formula & functional & remark & valence band offset of the first layer with respect to the second layer [eV] \\
\hline
Al0.5Ga0.5As0.125P0.875/In0.25Al0.6875Ga0.0625P heterojunction, pseudomorphic on AlAs0.25P0.75(001) & ML-HSE06 with spin–orbit coupling & this method failed a lab check & 0.2 \\
AlAsP (12.5% P)/Hg0.0625Zn0.9375Se0.875Te0.125 heterojunction, pseudomorphic on GaAs(001) & ML-HSE06 with spin–orbit coupling & this method failed a lab check & 0.1 \\
In0.625Al0.0625Ga0.3125As/GaAs0.8125P0.1875 on GaAs(001) & ML-HSE06 with spin–orbit coupling & this method failed a lab check & 0.3 \\
InAlAs (50% In)/CdMgSe (62.5% Cd) heterojunction, pseudomorphic on InP(001) & ML-HSE06 with spin–orbit coupling & this method failed a lab check & 0.9 \\
InGaAs (87.5% In)/MgSeTe (6.25% Te) heterojunction, pseudomorphic on InP(001) & ML-HSE06 with spin–orbit coupling & this method failed a lab check & 1.6 \\
SiGe (21.875% Ge)/SiSn (3.125% Sn) heterojunction, pseudomorphic on GaAs(110) & ML-HSE06 with spin–orbit coupling & this method failed a lab check & 0.1 \\
Si0.8125Ge0.0625Sn0.125/Ge heterojunction, pseudomorphic on Si0.5Ge0.5(001) & ML-HSE06 with spin–orbit coupling & this method failed a lab check & -0.5 \\
AlGaSb (6.25% Al)/AlAs heterojunction, pseudomorphic on InAs(001) & ML-HSE06 with spin–orbit coupling & this method failed a lab check & 0.9 \\
AlAsSb (25% Sb)/InAlAs (31.25% In) heterojunction, pseudomorphic on GaSb(001) & ML-HSE06 with spin–orbit coupling & this method failed a lab check & 0.1 \\
InGaAs (25% In)/In0.25Al0.75As0.5625Sb0.4375 heterojunction, pseudomorphic on In0.5Ga0.5As(001) & ML-HSE06 with spin–orbit coupling & this method failed a lab check & -0.1 \\
In0.875Al0.125As0.6875P0.3125/GaSb heterojunction, pseudomorphic on GaAs0.1875Sb0.8125(001) & ML-HSE06 with spin–orbit coupling & this method failed a lab check & -0.8 \\
GeSn (12.5% Sn)/Si0.34375Ge0.5625Sn0.09375 heterojunction, pseudomorphic on Si0.5Ge0.5(001) & ML-HSE06 with spin–orbit coupling & this method failed a lab check & 0.4 \\
CdSe/InAsSb (25% Sb) heterojunction, pseudomorphic on InP(001) & ML-HSE06 with spin–orbit coupling & this method failed a lab check & -1.2 \\
Zn0.1875Cd0.8125Se/Cd0.6875Mg0.3125S0.875Se0.125 on InP(001) & ML-HSE06 with spin–orbit coupling & this method failed a lab check & 0.7 \\
Si0.1875Ge0.6875Sn0.125/AlGaAs (37.5% Al) heterojunction, pseudomorphic on GaAs(001) & ML-HSE06 with spin–orbit coupling & this method failed a lab check & 0.9 \\
In0.3125Ga0.6875As0.3125Sb0.6875/InAlAs (6.25% In) heterojunction, pseudomorphic on InAs(001) & ML-HSE06 with spin–orbit coupling & this method failed a lab check & 0.7 \\
GaSb/HgMgSe (62.5% Hg) heterojunction, pseudomorphic on GaSb(001) & ML-HSE06 with spin–orbit coupling & this method failed a lab check & 1.1 \\
In0.1875Ga0.8125As0.75Sb0.25/AlAsSb (81.25% Sb) heterojunction, pseudomorphic on In0.9375Ga0.0625P(001) & ML-HSE06 with spin–orbit coupling & this method failed a lab check & 0.0 \\
Si0.53125Ge0.46875/Si0.6875Ge0.3125 on Ge(001) & ML-HSE06 with spin–orbit coupling & this method failed a lab check & 0.1 \\
Si0.59375Ge0.28125Sn0.125/Ge on MgS(001) & ML-HSE06 with spin–orbit coupling & this method failed a lab check & -0.2 \\
Al0.125Ga0.875Sb/In0.375Ga0.625As0.75P0.25 on GaAs(001) & ML-HSE06 with spin–orbit coupling & this method failed a lab check & 1.1 \\
In0.5Al0.5As0.9375P0.0625/In0.6875Al0.3125As0.5625P0.4375 heterojunction, pseudomorphic on InP(001) & ML-HSE06 with spin–orbit coupling & this method failed a lab check & 0.0 \\
GaAs0.6875N0.3125/InAlAs (31.25% In) heterojunction, pseudomorphic on GaSb(110) & ML-HSE06 with spin–orbit coupling & this method failed a lab check & 0.3 \\
GaSb/Ge heterojunction, pseudomorphic on InP(001) & ML-HSE06 with spin–orbit coupling & this method failed a lab check & 0.1 \\